Estimated by a model fitted to DFT

Interstitial Be next to interstitial N in wurtzite GaN (P63mc) was studied in ML-estimated HSE06, where its binding energy (energy released on pairing) for Be_i^{••} + N_i′ ⇌ (Be_i–N_i)^{•} equals 2.66 eV. Within ML-estimated HSE06, the Al_Si–N_C pair in 4H-CSi is found to have a binding energy (energy released on pairing) for Al_Si′ + N_C^{•} ⇌ (Al_Si–N_C)^{×} of 0.96 eV. Within ML-predicted HSE06, the Cu_Hf–Si_Hf pair in baddeleyite-type HfO2 is found to have a binding energy (energy released on pairing) for Cu_Hf^{•} + Si_Hf^{•} ⇌ (Cu_Hf–Si_Hf)^{••} of 0.69 eV. The B_Si–Zr_Si pair in β-N4Si3 was studied in surrogate HSE06, where its binding energy (energy released on pairing) for neutral pair from neutral constituents equals 0.45 eV. The Na_Zr–O_i pair in HfO4Zr (Pc, monoclinic) (ordered mixed crystal) was studied in surrogate HSE06, where its binding energy (energy released on pairing) for Na_Zr′′′ + O_i′′ ⇌ (Na_Zr–O_i)′′′′′ equals -0.12 eV. Within ML-HSE06, the Y_Zn–Li_i pair in OZn is found to have a binding energy (energy released on pairing) for Y_Zn^{•} + Li_i^{•} ⇌ (Y_Zn–Li_i)^{••} of -0.39 eV. Within ML-predicted HSE06, the Cl_i–Fe_i pair in Si is found to have a binding energy (energy released on pairing) for neutral pair from neutral constituents of 0.7 eV. Within ML-estimated HSE06, the F_O–Lu_Si pair in alpha-quartz O2Si (P3_221, trigonal) is found to have a binding energy (energy released on pairing) for F_O′ + Lu_Si′ ⇌ (F_O–Lu_Si)′′ of 0.03 eV. Te on O's site next to interstitial Ni in β-Ga2O3 (C2/m) was studied in ML-estimated HSE06, where its binding energy (energy released on pairing) for Te_O^{••} + Ni_i^{••} ⇌ (Te_O–Ni_i)^{••••} equals -0.87 eV.